Estimates, from a fitted model

For each compound: ML-estimated bandgap [eV]; ML-estimated Debye temperature [K]; ML-estimated heat of formation [eV/atom]; ML-estimated thermal conductivity [W/(m K)]
YFeTeO6: 2.27 492 -2.20 5.6
BrEr3O4: 5.51 316 -3.70 4.1
H2O13Zr6: 5.08 541 -3.41 3.2
Pb0.8Sn0.2Se0.9Te0.1: 0.10 182 -0.46 0.9
H6SnSr2Te: 1.80 250 -0.51 1.7
Ca3GaO8SiYb: 4.17 490 -3.30 3.2
CsGdO2 (R-3m, No. 166): 4.39 285 -2.91 2.2
Rb2K0.8Na0.2YI6: 3.66 114 -1.68 0.48
Ag2PRbS4: 2.97 214 -0.60 0.46
Ag3TaTe4 (P-43m, No. 215): 1.68 131 -0.24 1.2
Mn3Na2O12Se4: 4.14 328 -1.51 1.7
CeF8KTi: 3.59 301 -3.82 1.1
I0.75Br0.25: 1.37 103 -0.13 0.66
Cd0.95Mg0.05Al2Se4: 3.05 243 -1.00 1.8
WS1.6Se0.4: 1.99 251 -0.86 55
Ge2HfO6: 5.29 581 -2.61 9